# Predictions of a model fitted to DFT for real and hypothetical materials (not simulated directly)

At the ML-r²SCAN level, a dilute Co solute in In (I4/mmm) shows a ΔH$_{sol}$ (elemental solute reference) of 1.5 eV.